Values estimated by a neural network for known or invented materials.

[ML-r2SCAN on a learned potential's paths] tetragonal GeTi₂V (space group P4/mmm, no. 123), interstitial Ti diffusion, path: the easiest: migration barrier = 0.2 eV
[ML-r2SCAN+U on a learned potential's paths] monoclinic CrNiO₄ (space group P2/c, no. 13), V_Ni migration, ion charge: 2, path: the easiest: migration barrier = 1.7 eV
[ML-r2SCAN+rVV10 on a learned potential's paths] rhombohedral Bi₈Te₉ (space group R3̄m, no. 166), interstitial Te diffusion, path: the easiest: migration barrier = 0.5 eV
[ML-r2SCAN on a learned potential's paths] tetragonal CMgN₂ (space group I4̄2d, no. 122), interstitial Mg diffusion, ion charge: 2, path: the easiest: migration barrier = 0.3 eV
[ML-HSE06 on a learned potential's paths] orthorhombic F₂O₃SZn₂ (space group Pccn, no. 56), V_F migration, ion charge: -1, path: the easiest: migration barrier = 0.6 eV
[ML-HSE06 on a learned potential's paths] CuBTe2 (space group I-42d), Cu migration by the interstitial mechanism, charge: 1, path: the easiest: migration barrier = 0.0 eV
[ML-HSE06 on a learned potential's paths] Al3O3(PO4) (space group R3m), O migration by the vacancy mechanism, charge: -2, path: the easiest: migration barrier = 1.1 eV
[ML-r2SCAN+rVV10 on a learned potential's paths] C4H5ClN2O4 (space group P21/c), N migration by the interstitial mechanism, charge: 2, path: the easiest: migration barrier = 0.7 eV
[ML-r2SCAN on a learned potential's paths] CaAs2 (space group P21/c), Ca migration by the interstitial mechanism, path: the easiest: migration barrier = 0.5 eV
[ML-r2SCAN on a learned potential's paths] monoclinic Ni₇Pd₅ (space group C2/m, no. 12), V_Ni migration, path: the easiest: migration barrier = 0.9 eV
[ML-r2SCAN on a learned potential's paths] cubic CSc₃Si (space group Pm3̄m, no. 221), V_Sc migration, path: the easiest: migration barrier = 1.5 eV
[ML-HSE06 on a learned potential's paths] Zn2Ge2AsP3 (space group C2), P migration by the vacancy mechanism, path: the easiest: migration barrier = 1.2 eV
[ML-r2SCAN on a learned potential's paths] Na2VNbO6 (space group R3), Na migration by the vacancy mechanism, charge: 1, path: the easiest: migration barrier = 0.8 eV
[ML-r2SCAN on a learned potential's paths] hexagonal Mn₃RuZr₂ (space group P6₃/mmc, no. 194), V_Ru migration, path: the easiest: migration barrier = 2.0 eV
[ML-r2SCAN+rVV10 on a learned potential's paths] Zr4Si3AsP4Au8 (space group P21/m), As migration by the interstitial mechanism, path: the easiest: migration barrier = 0.6 eV
[ML-r2SCAN+rVV10 on a learned potential's paths] rhombohedral BaGaSSb (space group R3m, no. 160), interstitial Ba diffusion, ion charge: 2, path: the easiest: migration barrier = 0.7 eV
[ML-r2SCAN on a learned potential's paths] tetragonal Ge₃S (space group P4̄m2, no. 115), V_Ge migration, path: the easiest: migration barrier = 0.4 eV
[ML-HSE06 on a learned potential's paths] orthorhombic HfO₁₆Sn₇ (space group Immm, no. 71), V_O migration, ion charge: -2, path: the easiest: migration barrier = 1.3 eV
[ML-HSE06 on a learned potential's paths] rhombohedral Bi₂SSe₂ (space group R3̄m, no. 166), interstitial Bi diffusion, ion charge: 3, path: the easiest: migration barrier = 1.1 eV
[ML-HSE06 on a learned potential's paths] hexagonal AlBMg₂O₅ (space group P6₃/mmc, no. 194), interstitial Mg diffusion, ion charge: 2, path: the easiest: migration barrier = 0.8 eV
[ML-HSE06 on a learned potential's paths] cubic GaN (space group F4̄3m, no. 216), V_Ga migration, ion charge: 3, path: the easiest: migration barrier = 2.1 eV
[ML-HSE06 on a learned potential's paths] monoclinic Na₃NpS₆V₂ (space group C2/m, no. 12), interstitial Na diffusion, ion charge: 1, path: the easiest: migration barrier = 0.3 eV
[ML-r2SCAN on a learned potential's paths] Sr3V2O8 (space group R-3m), Sr migration by the vacancy mechanism, charge: 2, path: the easiest: migration barrier = 1.1 eV
[ML-HSE06 on a learned potential's paths] tetragonal O₂₀V₂W₅ (space group P4₂/m, no. 84), Vac_O migration, ion charge: -2, path: the easiest: migration barrier = 0.9 eV